Estimated by a model fitted to DFT

TaB2(10-12)/AlP(110) interface by ML-r2SCAN+rVV10 (remark: this method failed a lab check: work of separation) → work of separation 2.07 J/m^2
SrMg(100)/TaAs2(20-1) interface by ML-r2SCAN+rVV10 → work of separation 2.15 J/m^2
Pnnm Pd2B(110) on P63mc CuI(10-10) by ML-r2SCAN+rVV10 (remark: this method failed a lab check: work of separation) → work of separation 1.25 J/m^2
Mo2N(001)/CoSi(100) interface by ML-r2SCAN+rVV10 → work of separation 3.88 J/m^2
ThGe(100)/YSb(100) interface by ML-r2SCAN+rVV10 → work of separation 1.61 J/m^2
Na(110)/LuNbO4(010) interface by ML-r2SCAN+rVV10 (remark: this method failed a lab check: work of separation) → work of separation 0.67 J/m^2
Ta2B(211)/NaBr(100) interface by ML-r2SCAN+rVV10 (remark: this method failed a lab check: work of separation) → work of separation 0.65 J/m^2
Ag(001) on a N-ended Ti3AlN(001) substrate by ML-r2SCAN+rVV10 (remark: this method has passed no lab check, and failed one on pairs that react) → work of separation 1.89 J/m^2
I41/amd TbPO4(100) on P21/c CaTiSiO5(100) by ML-r2SCAN+rVV10 → work of separation 0.88 J/m^2
Rh(111)/ZrSiO4(110) interface by ML-r2SCAN+rVV10 (remark: this method failed a lab check: work of separation) → work of separation 1.09 J/m^2
Cs2HgO2(001)/BaHI(001) interface by ML-r2SCAN+rVV10 → work of separation 0.16 J/m^2
LaCd(100)/GaAs(100) interface by ML-r2SCAN+rVV10 (remark: this method failed a lab check: work of separation) → work of separation 3.32 J/m^2
NiB(010)/BaS3(100) interface by ML-r2SCAN+rVV10 (remark: this method failed a lab check: work of separation) → work of separation 1.01 J/m^2
PtGe(001)/ThSe(100) interface by ML-r2SCAN+rVV10 → work of separation 1.91 J/m^2
Nb3Ge(111)/LaMg3(100) interface by ML-r2SCAN+rVV10 → work of separation 2.5 J/m^2
Fm-3m Pb(111) on P6/mmm LaZn5(0001) by ML-r2SCAN+rVV10 → work of separation 1.68 J/m^2
CaAg(001)/In(101) interface by ML-r2SCAN+rVV10 → work of separation 1.56 J/m^2
PdAs2(111)/MgI2(0001) interface by ML-r2SCAN+rVV10 (remark: this method failed a lab check: work of separation) → work of separation 0.34 J/m^2
Fm-3m Au(110) on P63/mmc Ru2B3(10-11) by ML-r2SCAN+rVV10 → work of separation 2.84 J/m^2
Co2MnGa(111)/BiSe2(10-1) interface by ML-r2SCAN+rVV10 (remark: this method failed a lab check: work of separation) → work of separation 2.51 J/m^2
Fd-3m YPt2(100) on P-421c Pd4S(001) by ML-r2SCAN+rVV10 → work of separation 3.97 J/m^2
PdCoO2(01-12)/CoAl(110) interface by ML-r2SCAN+rVV10 → work of separation 2.88 J/m^2
SrF2(111)/Be2C(111) interface by ML-r2SCAN+rVV10 → work of separation 0.58 J/m^2
P63/mcm Sc5Si3(10-10) on Pm-3m VTc(110) by ML-r2SCAN+rVV10 → work of separation 4.2 J/m^2